Estimates from a network trained on simulations for real and hypothetical materials (not calculations).

When La2MgInN [P4/mmm] is calculated with ML-r2SCAN, the formation energy per atom is -0.90 eV per atom.
We ran an ML model of the study of a defect (r²SCAN, against HSE06's band edges) on a Sb dopant on a Hf site (Sb_Hf) in MgHfN2 [I41/amd] (remark: further charges may be stable) and found that its formation energy of the defect with the Fermi level at mid-gap, under growth conditions that favour it is 1.96 eV.
We ran ML-DD-RSH-CAM on a N dopant on a Te site (N_Te) in K2NaUTe4 [P2/m] (remark: further charges may be stable) and found that its (0/1−) acceptor level above the valence band is 0.84 eV.
We ran ML-r²SCAN+rVV10 on RaCa2As2 [I-42m] and found that its hole effective mass is 1.60 m_e.
When a (100) slab of RuAs2S5 [P21] is calculated with ML-r2SCAN, the specific surface energy is 0.13 J m-2.
When KSbH4CN12 [Pnma] is calculated with ML-r²SCAN+rVV10 (remark: without LO-TO splitting), the top zone-centre optical mode is 3415 cm^-1.
When monolayer PbI2 on TiN(100) is calculated with ML-r²SCAN+rVV10 with HSE06 band edges (remark: this method failed a lab check), the electron injection barrier is -0.59 eV.
When SiGe(110) covered by Cu3Se2 is calculated with ML-r²SCAN with HSE06 band edges (remark: this method failed a lab check), the electron injection barrier is 0.67 eV.
When a (110) slab of Pb3SiO8 [Immm] is calculated with ML-r2SCAN, the work function Φ is 6.78 eV.
We ran ML-r²SCAN+rVV10 on Sc4C2O [R-3m] and found that its modulus of elasticity in shear is 68 GPa.
When MgGaCrS4 [Imma] is calculated with ML-PBEsol, the modulus of elasticity in shear is 34.3 GPa.
When SiS2(110) (Ibam) on a V2Se9(110) (C2/c) substrate is calculated with ML-r²SCAN+rVV10 (remark: this method failed a lab check), the separation work is 0.12 J m-2.
When ordered Ti0.25Zr0.75C [Pm-3m] is calculated with ML-r2SCAN (remark: without LO-TO splitting), the top zone-centre optical mode is 597 cm^-1.
We ran ML-DD-RSH-CAM on a missing Te atom (v_Te) in Cu3GaAl2Te6 [C2] (remark: further charges may be stable) and found that its (0/1−) acceptor level above the valence band is 1.16 eV.
We ran ML-r²SCAN+rVV10 with HSE06 band edges on Pm-3m MgAg(100) on R3c ZnSnO3(11-20) (remark: this method failed a lab check) and found that its electron injection barrier is -0.35 eV.
When a RuSc gate on a-SiO2 is calculated with ML-r2SCAN (remark: a learned potential made the glass), the unrelaxed work of separation is 2.63 J m-2.
We ran ML-r²SCAN+rVV10 with HSE06 band edges on Pnma ScAlO3(100) on P63/mmc MoO2(0001) and found that its hole barrier from ScAlO3 into MoO2 is -1.53 eV.
We ran ML-r2SCAN on Ca4Mg3 [R-3] and found that its plasma energy is 3.66 eV.
When YbSbO4 [Cm] (at a temperature of 300 K) is calculated with ML-r2SCAN, the isotopically pure lattice thermal conductivity is 8.2 W/m-K.
We ran ML-r²SCAN+rVV10 on amorphous Si38Zn32Ag17In13 oxide (remark: a learned potential made the glass) and found that its E-modulus is 78 GPa.
We ran ML-r²SCAN+rVV10 on aluminum silicon oxynitride glass (Al0.92Si0.08O0.77N0.513) (remark: a learned potential made the glass) and found that its ρ is 3.09 g/cm3.
We ran ML-r²SCAN+rVV10 on ZnIn2Se4 [I-4] and found that its electron band mass is 0.151 m_e.
We ran an ML model of the study of adsorption in HSE06+D4 (starting from r²SCAN+rVV10's structures) on a (100) slab of Cu2Ga2Te3Se [C2] and found that its ΔE_ads of C (HSE06-D4) is 4.66 eV.
When a neutral missing Ba atom (v_Ba) in BaSr2SbN [P4/mmm] (under barium-rich conditions) is calculated with ML-r2SCAN, the defect formation energy is 2.66 eV.
When Ba2NF(10-14) (R-3m) with a NaCl(100) (Fm-3m) overlayer is calculated with ML-r²SCAN+rVV10 with HSE06 band edges, the hole barrier from NaCl into Ba2NF is -3.86 eV.
When a CoSr gate on a-HfO2 is calculated with ML-r2SCAN (remark: a learned potential made the glass; this method failed a lab check), the eWF is 3.26 eV.
We ran ML-PBEsol on the (112) surface of CrAu7Bi [Cmm2] and found that its work function Φ is 4.76 eV.
When RbMgF3 [I-4m2] is calculated with ML-r2SCAN, the electron band mass is 0.50 m_e.
We ran ML-r²SCAN+U on Cu2GeSiO6 [Pmmn] and found that its electron band mass is 13.0 m_e.
We ran ML-r2SCAN on the Y–Al exchange defect in CaLa2Y3Al3 [C2/m] (charge: 0) and found that its site-exchange energy for two neighboring atoms is 1.43 eV.
When Bi2CoF8 [C2/m] is calculated with ML-r²SCAN+U, the electron band mass is 3.8 m_e.
When ZnS(110) covered by TaPd2 is calculated with ML-r2SCAN, the specific interfacial energy is 1.09 J m-2.